These calculated values have been blurred a little, so none is exact

1. alpha-quartz germanium dioxide, F on the O site adjacent to a vacancy on the Ge sublattice: approximate HSE (remark: a lower state of F_O–v_Ge(+2) may be missing; F_O–v_Ge(+1) can rearrange into a lower defect; F_O–v_Ge can rearrange into a lower defect) transition level above valence band (+2/+1) 2.02 eV
2. wurtzite AlN (P63mc), Be on Al's site next to interstitial H: approximate HSE transition level above valence band (0/-2) 3.99 eV
3. 4H-silicon carbide (P6₃mc, #186), Be on the Si site adjacent to Sc on the Si site: approximate HSE (remark: Be_Si–Sc_Si can rearrange into a lower defect) transition level above valence band (-2/-3) 1.82 eV
4. HfZrO4 (Pc), Al on Zr's site next to Al on Zr's site, an ordered alloy: approximate HSE (remark: the host may rearrange around Al_Zr–Al_Zr(0)) transition level above valence band (0/-2) 2 eV
5. zinc-blende GaAs (F-43m), N on As's site next to a vacancy of As: approximate HSE (remark: N_As–v_As can rearrange into a lower defect) transition level above valence band (+1/-1) 1.03 eV
6. bixbyite indium oxide (Ia-3, #206), C on the O site: approximate HSE (remark: at or just beyond a band edge in HSE06) transition level above valence band (+2/-1) 2.98 eV
7. zinc-blende SiGe, P on the Ge site adjacent to a vacancy on the Si sublattice, ordered arrangement of the alloy atoms: approximate HSE transition level above valence band (+1/0) 0.07 eV
8. hexagonal lanthanum oxide, F on the O site adjacent to N on the O site: approximate HSE (remark: F_O–N_O(+2) has rearranged away from the named sites; the host may rearrange around F_O–N_O(+2); F_O–N_O(+1) is lower with its parts further apart) transition level above valence band (+2/+1) 2.21 eV
9. 2H-MoS2 (P63/mmc), vacancy of Mo next to interstitial H: approximate HSE (remark: v_Mo–H_i(-3) may not be converged) transition level above valence band (-2/-3) 1.09 eV
10. cubic Cu₂O (cuprous oxide) (Pn-3m, #224), Zn on the Cu site: approximate HSE transition level above valence band (+1/0) 1.24 eV
11. hafnon (hafnium silicate), N on the O site adjacent to P on the Si site: approximate HSE (remark: N_O–P_Si(+6) may not be converged; N_O–P_Si(+5) may not be converged; the host may rearrange around N_O–P_Si(+6)) transition level above valence band (+6/+5) -0.04 eV
12. alpha-alumina (R-3c, #167), Mg on the Al site adjacent to interstitial H: approximate HSE transition level above valence band (+2/0) 0.2 eV
13. monoclinic HfO2 (P21/c), N on O's site next to interstitial H: approximate HSE (remark: the host may rearrange around N_O–H_i(+6); N_O–H_i(+6) may not be converged; the host may rearrange around N_O–H_i(+5); N_O–H_i(+5) may not be converged) transition level above valence band (+6/+5) 0.49 eV
14. monoclinic ZrO2 (P21/c), Sr on Zr's site next to Ta on Zr's site: approximate HSE (remark: the host may rearrange around Sr_Zr–Ta_Zr(+1)) transition level above valence band (+1/-1) 1.21 eV
15. wurtzite gallium nitride (P6₃mc, #186), Si on the Ga site adjacent to a vacancy on the Ga sublattice: approximate HSE transition level above valence band (0/-1) 1.46 eV
16. cubic MgO (magnesium oxide) (Fm-3m, #225), N on the O site adjacent to a vacancy on the Mg sublattice: approximate HSE (remark: N_O–v_Mg can rearrange into a lower defect) transition level above valence band (+1/-1) 2.35 eV
17. diamond cubic Si (Fd-3m), Au on Si's site next to interstitial H: approximate HSE transition level above valence band (+1/0) 0.04 eV
18. beta-silicon nitride, Mg on the Si site adjacent to interstitial O: approximate HSE (remark: Mg_Si–O_i(+1) can rearrange into a lower defect; Mg_Si–O_i(0) can rearrange into a lower defect; Mg_Si–O_i can rearrange into a lower defect) transition level above valence band (+1/0) -0.16 eV
19. zinc-blende indium phosphide, Se on the P site adjacent to a vacancy on the In sublattice: approximate HSE (remark: Se_P–v_In can rearrange into a lower defect) transition level above valence band (0/-1) 0.1 eV
20. alpha-beryllium oxide, B on the Be site adjacent to a vacancy on the O sublattice: approximate HSE (remark: B_Be–v_O can rearrange into a lower defect) transition level above valence band (+1/-1) 6.75 eV
21. β-gallium oxide, interstitial H adjacent to a native O interstitial: approximate HSE transition level above valence band (+1/-1) 3.28 eV
22. cubic yttrium oxide (Ia-3, #206), N on the O site: approximate HSE transition level above valence band (+4/+2) 1.02 eV
23. zinc-blende ZnS (F-43m), Cl on S's site next to interstitial H: approximate HSE (remark: Cl_S–H_i(+2) is lower with its parts further apart) transition level above valence band (+2/0) 1.44 eV
24. 2H-WSe2 (P63/mmc), Re on W's site: approximate HSE (remark: the donor level of Re_W is probably too deep) transition level above valence band (+1/0) 1.38 eV
25. InGaZnO4 (P2/m), vacancy of Ga next to interstitial H, an ordered alloy: approximate HSE (remark: the host may rearrange around v_Ga–H_i(+1)) transition level above valence band (+1/-2) 0.81 eV
26. 2H-tungsten disulfide, Cl on the S site adjacent to Re on the W site: approximate HSE transition level above valence band (+1/0) 0.02 eV
27. ceria (CeO2) (Fm-3m), Sc on Ce's site next to a vacancy of O: approximate HSE transition level above valence band (+2/+1) 0.62 eV
28. quartz (silica) (P3₂21, #154), Ga on the Si site adjacent to Sn on the Si site: approximate HSE transition level above valence band (0/-1) 1.83 eV
29. h-boron nitride, B on the N site adjacent to Si on the B site: approximate HSE transition level above valence band (0/-1) 3.11 eV
30. diamond-cubic germanium, Bi on a lattice site adjacent to Bi on a lattice site: approximate HSE transition level above valence band (+2/0) 0.85 eV
31. zinc-blende gallium phosphide, Mg on the Ga site adjacent to Mg on the Ga site: approximate HSE transition level above valence band (-1/-2) -0.04 eV